Q: What does ML-r2SCAN give for NiCeN (space group No. 131)?
A: The shear modulus μ is 58 GPa.

Task: estimate the ML-r2SCAN+rVV10 with HSE06 band edges result for the P63/mmc nickel arsenide (10-11)/Fm-3m barium sulfide (100) interface (remark: this method failed a lab check).
Answer: Ec − EF at the interface 1.02 eV

Task: estimate the ML-r2SCAN result for Cr2BiYO6 (space group No. 31).
Answer: compression modulus 190 GPa

Task: estimate the ML-r2SCAN+rVV10 result for amorphous Se38Te35Nb27 (remark: a learned potential made the glass).
Answer: E 28.8 GPa

Q: What does ML-r2SCANh give for AuCd5Ge5BO18 (space group No. 1)?
A: The predicted Eg is 2.76 eV.

Task: estimate the ML-r2SCAN result for SnAu2Ba5 (space group No. 140).
Answer: ωp 1.61 eV

Task: estimate the ML-r2SCAN with HSE06 band edges result for Y on K's site in K2TiO3 (space group Cmcm) (in the growth that favours it most) (remark: further charges may be stable).
Answer: E_form (EF at midgap) -1.56 eV

Task: estimate the ML-r2SCAN result for a dilute Mn solute in Zr (space group P63/mmc).
Answer: heat of solution with respect to the pure elemental solute 0.36 eV

Task: estimate the ML-G0W0 with spin-orbit coupling result for PbBaTlSbO6 (space group No. 216).
Answer: predicted Eg 2.16 eV

Task: estimate the ML-r2SCAN result for Ca8Pd2Sb (space group I4/mmm).
Answer: enthalpy of formation -0.53 eV/atom

Q: What does ML-PBEsol give for the (001) facet of Sn8NiY4 (space group No. 25)?
A: The workfunction is 4.24 eV.

Task: estimate the ML-r2SCAN+rVV10 result for amorphous Si0.65Na0.2B0.15O0.59N0.69 (remark: a learned potential made the glass).
Answer: E 112 GPa

Task: estimate the ML-r2SCAN+rVV10 result for the (01-18) facet of MnBiSe2 (space group No. 166).
Answer: workfunction 4.64 eV

Q: What does ML-r2SCAN+rVV10 with HSE06 band edges give for the Pnma titanium monosilicide (001)/Pnma thallium(III) fluoride (101) interface (remark: this method failed a lab check)?
A: The Ec − EF at the interface is -0.71 eV.

Task: estimate the ML-r2SCAN result for TcGa3N4 (space group No. 31).
Answer: predicted Eg 0.15 eV

Task: estimate the ML-r2SCAN+rVV10 with HSE06 band edges result for the P-3m1 MgAl2C2 (10-11)/P43212 zinc diphosphide (001) heterointerface, fit 2.
Answer: Ev(film) - Ev(substrate) 0.66 eV

Q: What does ML-r2SCAN give for the interface between Rh3Zn and a-HfSiO4 (remark: a learned potential made the glass)?
A: The work of separation W_sep without relaxation is 0.87 J m-2.

Q: What does ML-r2SCAN, from the Fermi surface give for FeAu3Mg6 (space group No. 5)?
A: The average plasma frequency ωp is 3.50 eV.

Q: What does ML-r2SCAN with HSE06 band edges give for Cd on As's site in LiAsSe2 (space group Cc) (in the growth that favours it most) (remark: further charges may be stable)?
A: The E_form (EF at midgap) is 0.80 eV.

Q: What does ML-r2SCAN give for Ru4NiSc5 (space group No. 157)?
A: The enthalpy of formation is -0.52 eV/atom.

Task: estimate the ML-r2SCAN+U result for calcium titanate (CaTiO3) (space group No. 15).
Answer: enthalpy of formation -3.37 eV/atom

Task: estimate the ML-r2SCAN result for In7Sc (space group No. 225).
Answer: enthalpy of formation -0.14 eV/atom

Q: What does ML-HSE06 give for BiMnRb (space group No. 129)?
A: The predicted Eg is 1.23 eV.

Q: What does ML-HSE06 give for SiSn2Pb2SO10 (space group No. 121)?
A: The predicted Eg is 4.18 eV.